{"compound": "trigonal Tm3N2 (thulium nitride)", "space_group": "P-3m1", "system": "(02-21) slab", "method": "ML-RPBE", "adsorption energy of atomic oxygen at the GGA-RPBE level [eV]": -3.46}
{"compound": "amorphous Si0.93Sr0.07O1.681N0.166", "method": "ML-r2SCAN+rVV10", "remark": "a learned potential made the glass", "ΔE_form [eV/atom]": -2.78}
{"compound": "monoclinic BaK2Sc9Te12 (barium potassium scandium telluride)", "space_group": "C2/m", "method": "ML-r2SCAN+rVV10", "ΔHf [eV/atom]": -1.43}
{"compound": "monoclinic Ba2Be(OH)6", "space_group": "P21/c", "method": "ML-DFT-r2SCAN", "estimated energy band gap [eV]": 5.42}
{"compound": "two-layer ZrTeSe slab", "method": "ML-r2SCAN+rVV10", "remark": "this method failed a lab check", "work of separation [J/m2]": 0.295}
{"compound": "amorphous 81.7SiO2·18.3In2O3", "method": "ML-DFT-r2SCAN", "remark": "a learned potential made the glass", "static k value": 6.67}
{"compound": "HgPt3Te4", "space_group": "P-3m1", "system": "(0001) surface", "method": "ML-r2SCAN+rVV10", "work function Φ [eV]": 4.70}
{"compound": "triclinic Cs10CrO5(N3)5F", "space_group": "P1", "method": "ML-DFT-HSE06", "estimated energy band gap [eV]": 1.60}
{"compound": "amorphous Al0.93Ta0.07O0.869N0.468", "method": "an ML model of a learned potential", "mass density (ρ) [g/cm³]": 3.59}
{"compound": "monoclinic intermetallic La2RuRh2", "space_group": "C2/m", "method": "ML-DFT-r2SCAN", "Drude plasma energy ħΩ_p [eV]": 2.55}
{"compound": "Cd(0001) on LiGaO2(010) (β-NaFeO2 structure)", "method": "ML-r2SCAN+rVV10 with HSE06 band edges", "ΦBn [eV]": 1.54}
{"compound": "Sn", "space_group": "I41/amd", "system": "dilute Ga solute", "method": "ML-DFT-r2SCAN", "E_sol relative to the pure solute element [eV]": 0.26}
{"compound": "interface between crystalline W3Nb and a-HfO2", "method": "ML-DFT-r2SCAN", "remark": "a learned potential made the glass", "unrelaxed work of separation [J/m2]": 3.09}
{"compound": "interface between Hf3Be and a-HfSiO4", "method": "ML-DFT-r2SCAN", "remark": "a learned potential made the glass", "unrelaxed work of separation [J/m2]": 3.04}
{"compound": "monoclinic SrCaCOF3", "space_group": "P2", "method": "ML-DFT-r2SCAN", "remark": "without LO-TO splitting", "highest phonon wavenumber at q = 0 (without LO–TO splitting) [cm^-1]": 1809}
{"compound": "hexagonal ordered Cs0.5Rb0.5YO2", "space_group": "P-6m2", "method": "ML-DFT-r2SCAN", "effective mass of electrons [mₑ]": 0.62}